Estimates from a network trained on simulations for real and hypothetical materials (not calculations)

ZnPtHg (Pmmn, No. 59) by ML-r²SCAN → compression modulus 107 GPa
Cd₃ZnSr₈Si₄S₂₀ (C2/c, No. 15) by ML-r²SCAN → compression modulus 46.2 GPa
LiNaCs₂H₈N₄ (P3₂21, No. 154) by ML-r²SCAN → compression modulus 17.4 GPa
SnCa₂S₃ (P-3m1, No. 164) by ML-r²SCAN → compression modulus 61 GPa
Mn₂ScCu (P4/mmm, No. 123) by ML-r²SCAN → compression modulus 80 GPa
Y₂CdBaF₁₀ (I4/mmm, No. 139) by ML-r2SCAN+rVV10 → compression modulus 101 GPa
Zn₂NbZr₃ (P4/mmm, No. 123) by ML-r²SCAN → compression modulus 113 GPa
cubic hafnium pyrovanadate (Pa-3, No. 205) by ML-r²SCAN → compression modulus 75 GPa
SnCdGe₂Sb₄Te₁₁ (R-3m, No. 166) by ML-r²SCAN → compression modulus 28.2 GPa
C₂Ru₃Al (Cmmm, No. 65) by ML-r²SCAN → compression modulus 284 GPa
LaSbSiO₆ (P6₃22, No. 182) by ML-r²SCAN → compression modulus 164 GPa
Ga₆CoBa (P4/mmm, No. 123) by ML-r²SCAN → compression modulus 68 GPa
Sr₁₂SiIr₄Se₂ (Pnnm, No. 58) by ML-r2SCAN+rVV10 → compression modulus 34.1 GPa
Hf₂Mg₃C₄ (R-3m, No. 166) by ML-GGA-PBEsol → compression modulus 110 GPa
Zr₄Mg₃N₇ (R3, No. 146) by ML-r²SCAN → compression modulus 209 GPa
BiTi₉CaSrN₁₀ (Cmm2, No. 35) by ML-r²SCAN → compression modulus 153 GPa
Zr4Ge5As (Cmcm) by ML-r²SCAN → compression modulus 122 GPa
Mg3Ir3Ga2 (Immm) by ML-r²SCAN → compression modulus 138 GPa
W₄Nb (I4/m, No. 87) by ML-r²SCAN → compression modulus 291 GPa
Mo₂Ca₃O₇ (Cmc2₁, No. 36) by ML-r2SCAN+U → compression modulus 156 GPa
C₆H₉NO₆ (Cc, No. 9) by ML-r²SCAN → compression modulus 20.6 GPa
Zn₂PtPd (P4/mmm, No. 123) by ML-r²SCAN → compression modulus 180 GPa
Fe₂Ga₃Al₃N₈ (R3c, No. 161) by ML-r2SCAN+rVV10 → compression modulus 200 GPa
Pb₃RhCu₂₉Zr₆ (C2/m, No. 12) by ML-r²SCAN → compression modulus 130 GPa